Formula	Functional	Schottky barrier to the conduction band [eV]
YF3(111) with a CuZn(110) overlayer	ML-r2SCAN+rVV10 with HSE06 band edges	4.15